# Output of a DFT surrogate (not calculations)

Within ML-r²SCAN, the MoPt12Al3 (102) surface (P4/mmm) is found to have a work function of 5.1 eV.

Within ML-r²SCAN, Cd2O (P4/nmm) is found to have a predicted band gap of 0.0 eV.

Within ML-r2SCAN+rVV10, monolayer PtS2 on Cd(0001) is found to have a unrelaxed work of separation of 0.6 J/m².

Within ML-r2SCAN+rVV10, a-Ta0.66Si0.34Ox (remark: a learned potential made the glass) is found to have a formation energy of -3.0 eV/atom.

Rb2Tl2Pb2Se7 (P213) was studied in ML-HSE, where its predicted band gap equals 1.4 eV.

The (51-1) surface of La8GaMg2 (C2/m) was studied in ML-r²SCAN, where its work function equals 3.1 eV.

a-Al0.5Bi0.29Hf0.21Ox was studied in ML-r2SCAN+rVV10 (remark: a learned potential made the glass), where its formation energy equals -2.8 eV/atom.

Within ML-r2SCAN+rVV10 with HSE06 band edges, the orthorhombic antimony selenide (100)/cubic SiC2N4 (100) heterointerface is found to have a valence offset (film less substrate) of 1.5 eV.

Within ML-r2SCAN with HSE06 band edges, the point defect Cu_i in RbBS3 (P2_1/c) (defect formation energy minimized over growth conditions) (remark: further charges may be stable) is found to have a formation energy with Fermi level in mid gap of 1.6 eV.

Within ML-r²SCAN, the HfTi2MnCo8 (01-12) surface (R3m) is found to have a surface energy of 2.5 J/m².

Within ML-HSE06 with spin–orbit coupling, the junction between Al0.6875Ga0.3125As0.5625P0.4375 and gallium phosphide (substrate: GaAs(001)) (remark: this method failed a lab check) is found to have a hole barrier from the first layer into the second of -0.2 eV.

BaSn3O4 (P-3) was studied in ML-HSE, where its electronic permittivity equals 5.0.